* CdS0.1875Te0.8125/Hg0.5Mg0.5S0.25Te0.75 on CdTe(001): ML-HSE06 + spin-orbit coupling (remark: this method failed a lab check) VBO (CdS0.1875Te0.8125 relative to Hg0.5Mg0.5S0.25Te0.75) 0.05 eV
* Al2SrSi2(0001) slab (P-3m1): ML-r2SCAN work function φ 3.92 eV
* MnNaO2(100) slab (P2_1/c): ML-r2SCAN+U+rVV10 IP 3.34 eV
* Y2Ti3Ni (R-3m): ML-r2SCAN K0 80 GPa
* TaPt3/ZnO(000-1): ML-r2SCAN interface energy per unit area 1.29 J/m2
* amorphous Fe65Co8Nb20P7: ML-r2SCAN (remark: a learned potential made the glass) energy of formation 0.02 eV atom⁻¹
* Al3Pd4Sc (R-3m): ML-r2SCAN predicted band gap 0.00 eV
* RbBaHgSb (P4/nmm): ML-r2SCANh optical permittivity ε_opt 9.6
* non-crystalline Na29.3B25O32.9N12.8: ML-r2SCAN+rVV10 (remark: a learned potential made the glass) density (d) 2.41 g cm⁻³
* Ac2PbI2 (P2_1): ML-r2SCAN+rVV10 formation energy from the elements -1.32 eV atom⁻¹
* TaB2(10-12)/K2S(110) interface, fit 3: ML-r2SCAN+rVV10 with HSE06 band edges (remark: this method failed a lab check) n-type barrier height 0.54 eV
* monolayer Bi2Se3 on Co(10-10): ML-r2SCAN+rVV10 unrelaxed work of separation W_sep 3.24 J/m2
* BaPd(010)/Mg2SiO4(100) interface: ML-r2SCAN+rVV10 with HSE06 band edges (remark: this method failed a lab check) n-type barrier height 1.71 eV
* LaYP2O8 (P-3): ML-r2SCAN optical permittivity ε_opt 3.05
* Er4SeS5 (C2/m), vacancy on the selenium sublattice (VSe): ML-DD-RSH-CAM (remark: further charges may be stable; 4f levels left out) trap level Et − Ev (+1/0) 1.70 eV
* NaSbO3/Sr0.5Ca0.5ZrO3 on Ba0.5Pb0.5Hf0.75Sn0.25O3(001): an ML model of a dielectric-dependent hybrid + spin-orbit coupling (remark: this method failed a lab check) CBO (Sr0.5Ca0.5ZrO3 relative to NaSbO3) 3.38 eV